formula; space group; theory; optical dielectric constant (real part, 633 nm)
Sr3Ca3Al11Sb4Ir2; C2/m; ML-DFT (r2SCAN); 8.9
La2Ti3In2Pd2Au3; P-3m1; ML-DFT (r2SCAN); -0.9
CaZr2Zn9; R-3m; ML-DFT (r2SCAN); -3.5
La2ZrNiIr2Sn3; Amm2; ML-DFT (r2SCAN); 4.5
La6Au2CN; P21/c; ML-DFT (r2SCAN); -2.1
Sr6Sb3O2; I-43m; ML-r2SCAN+rVV10; 6.4
Nb9Zn4Mo7Rh3; C2/m; ML-DFT (r2SCAN); -2.3
Ba2Sc3S6; C2/m; ML-r2SCAN+rVV10; 4.9
TaHgH; Pm-3m; ML-DFT (r2SCAN); 4.4
La3FeMg2Ga3; P-62m; ML-DFT (r2SCAN); -0.7
NiIrSb2; Pnnm; ML-DFT (r2SCAN); -5.6
Hf4PdGa3; Pmm2; ML-DFT (r2SCAN); -2.1
DyScHfRu3; P4mm; ML-DFT (r2SCAN); 3.9
TiV5Ir2; P-4m2; ML-DFT (r2SCAN); -6.8
SrIn6; P4/nbm; ML-DFT (r2SCAN); -9.0
LaPb; P4/mmm; ML-DFT (r2SCAN); -1.7